Surrogate-model predictions

estimated r²SCAN+rVV10 gives ZnSe(100) grown on RuAl2(001) a work of separation of 1.1 J m⁻². estimated r²SCAN+rVV10 gives RuB2(001) grown on CrB4(101) a work of separation of 3.16 J m⁻². estimated r²SCAN+rVV10 predicts that P6/mmm YGa2(10-11) on P6/mmm SrAg5(11-21) has a work of separation of 1.85 J m⁻². estimated r²SCAN+rVV10 gives Fm-3m Xe(110) on P-3m1 BaMg2Bi2(0001) a work of separation of 0.15 J m⁻². estimated r²SCAN+rVV10 predicts that HoTe(100) grown on BaAg5(10-10) has a work of separation of 1.21 J m⁻². estimated r²SCAN+rVV10 gives P63/mcm Ta5N6(10-10) on Fd-3m YNi2(110) a work of separation of 3.83 J m⁻². estimated r²SCAN+rVV10 predicts that Fm-3m Th(100) on P63/mmc Pt2Si3(0001) has a work of separation of 3.32 J m⁻². estimated r²SCAN+rVV10 predicts that WSi2(001) grown on AlO2H(100) (remark: this method failed a lab check: work of separation) has a work of separation of 0.38 J m⁻². estimated r²SCAN+rVV10 gives V3Sb(111) grown on Na2S(111) (remark: this method failed a lab check: work of separation) a work of separation of 0.88 J m⁻². estimated r²SCAN+rVV10 predicts that GeSb2Te4(0001) grown on AlN(0001)A has a work of separation of 0.34 J m⁻². estimated r²SCAN+rVV10 gives P63/mmc Zr(10-11) on P63/mmc Ti2AlN(0001) a work of separation of 3.89 J m⁻². estimated r²SCAN+rVV10 predicts that MgAl2C2(0001) grown on Bi2O2Se(101) has a work of separation of 1.04 J m⁻². estimated r²SCAN+rVV10 predicts that Al(100) grown on MoB(001) has a work of separation of 3.27 J m⁻². estimated r²SCAN+rVV10 gives BaNb4O6(001) grown on Sr2In2O5(100) (remark: this method failed a lab check: work of separation) a work of separation of 2.24 J m⁻². estimated r²SCAN+rVV10 gives R-3m Bi(0001) on P3112 V6C5(0001) a work of separation of 1.14 J m⁻². estimated r²SCAN+rVV10 predicts that P63/mmc AuSn(10-11) on P212121 Ag2SiO3(001) (remark: this method failed a lab check: work of separation) has a work of separation of 1.64 J m⁻².